Surrogate-model predictions for possibly hypothetical materials:

- CaO6PbZr2 [Pm-3m]: ML-vdW-DF-cx average volume per atom 13.5 Å³ per atom
- ordered Ge2Sb0.5As2.5 [I4/mmm]: ML-r²SCAN elastic modulus c66 82.6 GPa
- Sr4OF11 [Im-3]: ML-r2SCAN+U Poisson's ratio ν 0.348
- (012) CeMn4O12Pu surface [Pc]: ML-r2SCAN+U E − E_VBM of occupied surface states 0.252 eV